Surrogate-model predictions for possibly hypothetical materials (not simulated directly)

| formula | space group | system | method | remark | result |
|---|---|---|---|---|---|
| NbCo4Pt | F-43m | - | ML-r²SCAN | - | plasma energy ħω_p 3.20 eV |
| junction between β-(InxGa1−x)2O3 (x = 0.125) and β-(AlxIn1−x)2O3 (x = 0.75) on β-Ga2O3(−201) | - | - | an ML model of a dielectric-dependent hybrid + SOC | this method failed a lab check | ΔEc (β-Al1.5In0.5O3 relative to β-In0.25Ga1.75O3) 1.04 eV |
| junction between LaAlO3 and K0.5Na0.5Ta0.25Nb0.75O3 on YGaO3(001) | - | - | an ML model of a dielectric-dependent hybrid + SOC | this method failed a lab check | ΔEc (K0.5Na0.5Ta0.25Nb0.75O3 relative to LaAlO3) -2.31 eV |
| HfScZnSi3 | Pm-3m | - | ML-r²SCAN | - | predicted Eg 0.00 eV |
| CuAu(101) on top of α-silicon nitride-structured Si3N4(0001) | - | - | ML-r2SCAN+rVV10 | this method failed a lab check | interfacial cleavage energy 1.46 J/m2 |
| YCoRhU | F-43m | - | ML-r²SCAN | without LO-TO splitting | highest-frequency Γ mode without LO–TO splitting 163 1/cm |
| TiRuO4 | Cmmm | - | ML-GGA-PBEsol | - | modulus of elasticity in shear 104 GPa |
| a-Cu-Si (15 at.% Si, balance Cu) | - | - | ML-r²SCAN | a learned potential made the glass | gravimetric density 8.09 g/cm3 |
| ZrPdP | P63/mmc | - | ML-r²SCAN | - | plasma energy ħω_p 3.53 eV |
| Nd2InN3 | Pnma | Mg incorporated on the In sublattice (Mg_In) | ML-HSE | further charges may be stable; 4f levels left out | (1-/0) thermodynamic transition level above the valence band edge 0.05 eV |
| Ba2SiSe3F2 | Pnma | - | ML-r2SCAN+rVV10 | - | bulk modulus B0 42.5 GPa |
| YNi5Sn2 | Immm | - | ML-r²SCAN | - | bulk resistivity at room temperature 25.8 μΩ-cm |
| KSb2Cl7 | P-1 | - | ML-HSE06 with spin-orbit coupling | - | predicted Eg 4.17 eV |
| amorphous Bi56Ti37Ta7 oxide | - | - | ML-r2SCAN+rVV10 | a learned potential made the glass | formation energy E_f -2.30 eV atom⁻¹ |
| OsSi2P4 | Pc | - | ML-r²SCAN | - | effective mass of electrons 0.52 m_e |
| non-crystalline Te-Ge-As (35 at.% Ge and 10 at.% As, balance Te) | - | - | ML-r2SCAN+rVV10 | a learned potential made the glass | gravimetric density 5.35 g/cm3 |
| amorphous As20Ge21Se34S25 | - | - | ML-r2SCAN+D3 | a learned potential made the glass | energy of formation -0.13 eV atom⁻¹ |
| Ba2Ca3Zr2N6 | C2/m | - | ML-r²SCAN | - | electronic dielectric permittivity εel (r2SCAN meta-GGA) 5.93 |
| monolayer MoSi2N4 on Al(111) | - | - | ML-r2SCAN+rVV10 with HSE06 band edges | this method failed a lab check | barrier height ΦBn 0.24 eV |
| Zr4TaAl6C9 | R3m | - | ML-r²SCAN | - | plasma energy ħω_p 3.43 eV |
| CuPd(110) on Sn-ended CaSnO3(010) (orthorhombic perovskite structure) | - | - | ML-r2SCAN+rVV10 with HSE06 band edges | - | barrier height ΦBn 1.68 eV |
| Zr3ZnGa3 | Cmcm | (001) surface | ML-r²SCAN | - | surface energy σ 1.74 J/m2 |
| Cr3Si/amorphous ZrO2 interface | - | - | ML-r²SCAN | a learned potential made the glass | rigid work of separation 2.45 J/m2 |
| PdTiF6 | R-3 | - | ML-r²SCAN | - | effective mass of electrons 18.1 m_e |
| non-crystalline Te-S-Ge-Sb (28 at.% S, 16 at.% Ge and 4 at.% Sb, balance Te) | - | - | ML-r2SCAN+D3 | a learned potential made the glass | energy of formation -0.04 eV atom⁻¹ |
| Ti8MnZn15Ni2Pd6 | Cmmm | - | ML-r²SCAN | - | plasma energy ħω_p 2.38 eV |
| CaCoAuP | P4/nmm | - | ML-r²SCAN | - | modulus of elasticity in shear 36.9 GPa |
| Ru6Se10S3 | C2 | Se interstitial (Se_i) | ML-r2SCAN+rVV10 with HSE06 band edges | further charges may be stable | (0/1+) thermodynamic transition level above the valence band edge 0.65 eV |
| junction between Zn0.625Mg0.375S0.6875Te0.3125 and In0.125Al0.3125Ga0.5625As0.5625P0.4375 on GaAs(001) | - | - | ML-HSE06 + SOC | this method failed a lab check | ΔEc (In0.125Al0.3125Ga0.5625As0.5625P0.4375 relative to Zn0.625Mg0.375S0.6875Te0.3125) 0.12 eV |
| LiAgPtF6 | P-31c | - | ML-r²SCAN | - | hole eff. mass 4.5 m_e |
| Ba2NiHfO6 | P21/c | - | ML-r2SCAN+U and PBEsol+U | - | electronic dielectric constant 8.0 |
| DyHF2 (0001) | P63/mmc | - | ML-r2SCAN+rVV10 | 4f levels left out | E_vac − E_VBM 6.94 eV |